Machine-learned estimates follow: all values approximate what the named method would give, and none is a calculation or measurement. Some random noise has been added.

Within the surrogate HSE06 approximation, the defect-defect binding energy for one Au atom in place of a host Ge atom immediately neighbouring the Au interstitial in germanium (remark: all defects neutral) takes the value about 0.9 eV.
At the surrogate HSE06 level, the trap binding energy (last interstitial only, all species neutral, positive if trapped) for Ni at an interstitial site trapped by a single Al3V defect in silicon is 1.9 eV.
In the surrogate HSE06 description of a vacancy decorated with three Ga and one In on adjacent substitutional sites in Si (Fd-3m), the overall cluster binding energy (all species neutral, positive when more stable than the fully separated parts) is about 5.65 eV.
At the surrogate HSE06 level, the neutral-pair binding energy (positive when the pair is more stable than its separate neutral parts) for the 1NN complex of an extra Na atom between lattice sites with one Ru atom in an interstitial position in Ge is 1.1 eV.
Going by surrogate HSE06, the neutral-pair binding energy for the nearest-neighbour pair of Be substituting for Ge and a monovacancy in Ge should be 0.6 eV.
Based on surrogate HSE06, the pair binding energy (energy of the isolated neutral defects minus that of the neutral pair) for a complex of one Al atom in an interstitial position and Cr at an interstitial site at nearest-neighbour separation in Si is estimated at about 1.4 eV.
The entry for one C atom in place of a host Ge atom with the Br_Si substitutional defect as its nearest neighbour in SiGe, ordered as zinc blende (the real alloy is random) records the surrogate HSE06 binding energy (separated minus paired, all defects neutral) as about 1.3 eV.
Estimated capture energy (drop in energy on adding one neutral interstitial to the neutral cluster) for the Al interstitial bound to the dopant-decorated vacancy Al4V in Si (Fd-3m) (surrogate HSE06): 1.81 eV.
Density functional theory with surrogate HSE06 puts the binding energy (separated minus paired, all defects neutral) for Na occupying one Si site and one Ti atom in an interstitial position in adjacent positions in the silicon lattice at about 2.9 eV.
As for the complex formed when a single Au interstitial joins the In3V cluster in Si, the sequential binding energy (energy with which the preformed neutral cluster holds one further neutral interstitial) with surrogate HSE06 comes out at about 3.20 eV.
